Surrogate-model predictions

Compound; System; Method; Remark; (-1/-2) level relative to the valence band maximum [eV]
InP; silicon-for-phosphorus substitution complexed with a nickel-for-indium substitution; ML-hybrid DFT (HSE06); shallow levels aren't counted; 0.9